# Learned estimates of DFT results for real and hypothetical materials

Calculations on amorphous Al0.67La0.23Hf0.1O1.55 with ML-r2SCAN+rVV10 (remark: a learned potential made the glass) yield a density of 4.79 g/cm³.
Calculations on amorphous Hf0.64Si0.19Nb0.17O2.085 with ML-r2SCAN+rVV10 (remark: a learned potential made the glass) yield a density of 7.08 g/cm³.
Calculations on amorphous Y53Ge9Al38 with ML-r2SCAN+rVV10 (remark: a learned potential made the glass) yield a density of 4.24 g/cm³.
Calculations on amorphous Li12Te88 with ML-r2SCAN+rVV10 (remark: a learned potential made the glass) yield a density of 5.60 g/cm³.
With ML-DFT (r2SCAN), we obtain for amorphous Fe54Ta10W36 (remark: a learned potential made the glass) a density of 13.70 g/cm³.
With ML-DFT (r2SCAN), we obtain for amorphous Fe69B19Zr12 (remark: a learned potential made the glass) a density of 7.21 g/cm³.
Calculations on amorphous Nb24Sb11Te65 with ML-r2SCAN+rVV10 (remark: a learned potential made the glass) yield a density of 5.73 g/cm³.
With ML-DFT (r2SCAN), we obtain for amorphous Fe74Hf15W11 (remark: a learned potential made the glass) a density of 10.79 g/cm³.
Calculations on amorphous Se59Si8Te33 with ML-r2SCAN+rVV10 (remark: a learned potential made the glass) yield a density of 4.64 g/cm³.
With ML-r2SCAN+rVV10, we obtain for amorphous Hf49Sr18Ta17La16 oxide (remark: a learned potential made the glass) a density of 7.73 g/cm³.
With ML-r2SCAN+rVV10, we obtain for amorphous Zr52Pd36Hf7Si5 oxide (remark: a learned potential made the glass) a density of 5.87 g/cm³.
With ML-r2SCAN+rVV10, we obtain for amorphous Zn72Zr28 oxide (remark: a learned potential made the glass) a density of 5.52 g/cm³.
With ML-r2SCAN+rVV10, we obtain for amorphous Y51Ca27B22 oxynitride with 41% N (remark: a learned potential made the glass) a density of 4.09 g/cm³.
With ML-DFT (r2SCAN), we obtain for amorphous Al42Cr25Zr33 (remark: a learned potential made the glass) a density of 5.03 g/cm³.
With ML-DFT (r2SCAN), we obtain for amorphous B35C9Fe56 (remark: a learned potential made the glass) a density of 6.78 g/cm³.
With ML-DFT (r2SCAN), we obtain for amorphous Co80Ta2Zr18 (remark: a learned potential made the glass) a density of 8.62 g/cm³.
Calculations on amorphous 40.8Ta<sub>2</sub>O<sub>5</sub>·40.8TiO<sub>2</sub>·18.3SiO<sub>2</sub> with ML-r2SCAN+rVV10 (remark: a learned potential made the glass) yield a density of 6.01 g/cm³.
With ML-r2SCAN+rVV10, we obtain for amorphous La0.5Ta0.33Al0.13Hf0.04O1.85 (remark: a learned potential made the glass) a density of 6.80 g/cm³.
With ML-r2SCAN+rVV10, we obtain for amorphous P0.73Bi0.27O2.23 (remark: a learned potential made the glass) a density of 4.36 g/cm³.
With ML-r2SCAN+rVV10, we obtain for amorphous Si0.4Ti0.31Zr0.29O2 (remark: a learned potential made the glass) a density of 3.60 g/cm³.
Calculations on amorphous SiBOxNy (Si:B = 58:42, O:N = 71:29) with ML-r2SCAN+rVV10 (remark: a learned potential made the glass) yield a density of 2.22 g/cm³.
Calculations on amorphous TiAlOxNy (Ti:Al = 95:5, O:N = 10:90) with ML-r2SCAN+rVV10 (remark: a learned potential made the glass) yield a density of 4.26 g/cm³.
With ML-r2SCAN+rVV10, we obtain for amorphous Hf38Sn33Ta15In14 oxide (remark: a learned potential made the glass) a density of 7.94 g/cm³.
Calculations on amorphous Ge40In22Se6Te32 with ML-r2SCAN+rVV10 (remark: a learned potential made the glass) yield a density of 5.70 g/cm³.
Calculations on amorphous Ba0.51P0.49O1.735 with ML-r2SCAN+rVV10 (remark: a learned potential made the glass) yield a density of 4.38 g/cm³.
Calculations on amorphous Au28Ni58Y14 with ML-DFT (r2SCAN) (remark: a learned potential made the glass) yield a density of 11.39 g/cm³.
With ML-r2SCAN+rVV10, we obtain for amorphous NbCaOxNy (Nb:Ca = 85:15, O:N = 71:29) (remark: a learned potential made the glass) a density of 4.68 g/cm³.
Calculations on amorphous Ge40Si37S23 with ML-r2SCAN+rVV10 (remark: a learned potential made the glass) yield a density of 3.61 g/cm³.
Calculations on amorphous Ge11S51Sb20Se18 with ML-r2SCAN+rVV10 (remark: a learned potential made the glass) yield a density of 3.72 g/cm³.
With ML-r2SCAN+rVV10, we obtain for amorphous As40La32Te28 (remark: a learned potential made the glass) a density of 5.82 g/cm³.
Calculations on amorphous SiZrBOxNy (Si:Zr:B = 39:38:23, O:N = 81:19) with ML-r2SCAN+rVV10 (remark: a learned potential made the glass) yield a density of 3.60 g/cm³.
With ML-r2SCAN+rVV10, we obtain for amorphous Ge57Si11Te32 (remark: a learned potential made the glass) a density of 5.12 g/cm³.